Within ML-r2SCAN+rVV10, nitrosyl fluoride (NOF) in P2_12_12_1, orthorhombic is found to have an estimated hydrostatic deformation potential of the gap (dE_g/dlnV) of 0.85 eV.